Surrogate-model predictions

With ML-HSE06, we obtain for Nb in place of one La atom paired with Zr on the La site in hexagonal La2O3 (remark: shallow levels aren't counted) a +2/+1 level, VBM-referenced of 3.77 eV.